Estimates, from a fitted model

ML-estimated band gap [electron volts]
Ti₀.₆Mn₀.₄Se₂O₆ 2.77
CsYZnS₃ 3.32
rhombohedral CrSiSe₃ (space group R3̄, #148) 1.11
trigonal Rb₃H(MoO₄)₂ (space group P3̄m1, #164) 4.49
K3RbMnF6 6.11
Cs₂Te₀.₉₂S₀.₀₈ 3.24
Er(GaS₂)₃ 2.82
EuTmCuO₃ 2.07
tetragonal Tl₄SrSe₃ (space group P4/ncc, #130) 1.01
Cu3Ge8Rb2Se20 1.65
Be₂Si₀.₉₇Ge₀.₀₃O₄ 8.24
Mg₀.₁₅Ga₁.₈₅O₃ 5.10
Pd₃Bi₆Te₁₀I 0.26
Cs₁.₉K₀.₁TeCl₆ 2.81
Sr₃BiC 0.59
CdAg2Ge3S8 2.47